Calculated results with some random noise added

approximate HSE06 predicts that the Bi_Si-In_Si pair in diamond cubic Si has a binding energy with the Fermi level at the valence band's top of 0.67 eV.
approximate HSE06 gives a carbon atom occupying a boron site next to oxygen on the nitrogen site in h-BN (P63/mmc) a defect-pair binding energy for C_B(0) + O_N(0) → C_B–O_N(0) of 1.26 eV.
approximate HSE06 gives a vacancy of Al next to a vacancy of O in α-Al2O3 (R-3c) (remark: the host may rearrange around v_Al–v_O(+2); v_Al can rearrange into a lower defect) a binding energy for v_Al(0) + v_O(+2) → v_Al–v_O(+2) of 1.82 eV.
approximate HSE06 gives the In_Ga-Zn_Ga complex in β-Ga2O3 a binding energy of the complex formed via In_Ga(0) + Zn_Ga(-1) → In_Ga–Zn_Ga(-1) of -0.47 eV.
approximate HSE06 gives the B-on-Ga substitution in the first coordination shell of Mn substituting for Ga in hexagonal GaN a transition level above valence band (+2/+1) of 1.07 eV.
approximate HSE06 predicts that Y on Hf's site next to interstitial F in monoclinic HfO2 (remark: the host may rearrange around Y_Hf–F_i(-1); Y_Hf–F_i can rearrange into a lower defect; the host may rearrange around F_i(0); F_i can rearrange into a lower defect) has an association energy for Y_Hf(-1) + F_i(0) → Y_Hf–F_i(-1) of 0.51 eV.
approximate HSE06 predicts that Sb at a site normally held by Ge as a nearest neighbour of the Ge vacancy in diamond-cubic Ge has a fixed-charge binding energy for Sb_Ge(+1) + v_Ge(-1) → Sb_Ge–v_Ge(0) of 0.88 eV.
approximate HSE06 gives Si substituting for Al and Zr occupying one Al site side by side in wurtzite AlN (P63mc) a fixed-charge binding energy for Si_Al(+1) + Zr_Al(0) → Si_Al–Zr_Al(+1) of 0.2 eV.
approximate HSE06 gives one Ti atom in place of a host Mo atom and P at a site normally held by S side by side in molybdenite (MoS2) (P63/mmc) (remark: P_S–Ti_Mo(-3) may not be converged) a binding energy of the pair in charge state -3 of -0.95 eV.
approximate HSE06 predicts that substitutional Al on the Si sublattice diffusing with a Si vacancy in charge state -1 in SiC (F-43m) (3C) (remark: The program warned of excitonic_instability at the lowest form or on the highest hop, so an electronic state may not be the lowest; At the highest saddle the closed shell isn't the lowest electronic state; If the spin changes on the way, to 2 unpaired electrons, the barrier in r2SCAN could be as low as 4.79 eV; If the spin changes on the way, to 2 unpaired electrons, the barrier in HSE06 could be as low as 5.42 eV) has a kinetic barrier to long-range diffusion (in all three dimensions) of 6.72 eV.
approximate HSE06 predicts that the nearest-neighbour configuration of As on the Ga sublattice and the As_Ga substitutional defect in zinc-blende GaAs (F-43m) has a +3/+2 level, VBM-referenced of -0.06 eV.
approximate HSE06 gives interstitial O with the O interstitial as its nearest neighbour in InGaZnO4 (P2/m) (an ordered alloy) a +2/0 thermodynamic level (from VBM) of 0.18 eV.
approximate HSE06 gives La on Zr's site next to Ta on Zr's site in monoclinic ZrO2 a fixed-charge binding energy (q = -1) of 0.32 eV.
approximate HSE06 predicts that B on Si's site next to interstitial Li in quartz (SiO2) (P3221) (remark: the host may rearrange around B_Si–Li_i(-2); some electrons of B_Si–Li_i(-2) may be the host's own; B_Si–Li_i(-2) may not be converged; the host may rearrange around Li_i(-1)) has an energy released by the reaction B_Si(-1) + Li_i(-1) → B_Si–Li_i(-2) of -0.01 eV.
approximate HSE06 predicts that a single Ga atom replacing Zn and S at a site normally held by O on neighbouring sites in wurtzite ZnO (P63mc) has a binding energy (positive if they attract) (Fermi level at the conduction band's bottom) of -0.23 eV.
approximate r2SCAN predicts that the -1 state of B atom at an interstitial site in diamond (unpaired electrons: 2) has an activation energy for migration (in all three dimensions) of 3.75 eV.
approximate HSE06 predicts that Sn atom at an interstitial site in charge state +4 in tetragonal SrTiO3 has a migration enthalpy (in all three dimensions) of 1.68 eV.
approximate HSE06 gives the nearest-neighbour pair of one H atom in an interstitial position and B occupying one Be site in wurtzite BeO a stabilization energy of the pair in B_Be(-1) + H_i(-1) → B_Be–H_i(-2) of 1.35 eV.
approximate r2SCAN gives interstitially diffusing Mo [+6] in In2O3 (bixbyite) (remark: r2SCAN's barrier changed by -0.56 eV from the smaller supercell to the larger, so it may not be converged in the cell's size; In r2SCAN another form that isn't compact lies up to 0.7 eV below the one that the barrier counts from; The lowest form's or the saddle's largest moves, in the smaller cell and then in HSE06, add up to over 0.8 Å, so HSE06's value is less sure) a diffusion barrier (in all three dimensions) of 1.76 eV.
approximate HSE06 predicts that a complex of one S atom in place of a host P atom and a vacancy left by a missing P atom at nearest-neighbour separation in zinc-blende InP has a binding energy for E_F pinned at mid-gap of -0.01 eV.
approximate HSE06 gives substitutional Ti on the Si sublattice beside a Mg_Si substitution in beta-Si3N4 (P63/m) a binding energy for Mg_Si(-2) + Ti_Si(0) → Mg_Si–Ti_Si(-2) of 0.06 eV.
approximate HSE06 gives N on O's site next to Y on Hf's site in HfSiO4 (I41/amd) a complex binding energy, N_O(+1) + Y_Hf(-1) → N_O–Y_Hf(0) of 0.25 eV.
approximate r2SCAN gives Mn_int(+3) in GeO2 (P42/mnm) (rutile, unpaired electrons: 4) an energy barrier for diffusion (excluding formation) (along [0 0 1]) of 0.14 eV.
approximate HSE06 gives a tungsten vacancy beside substitutional nitrogen on the sulfur sublattice in bulk 2H-WS2 a -1/-2 level, VBM-referenced of 0.74 eV.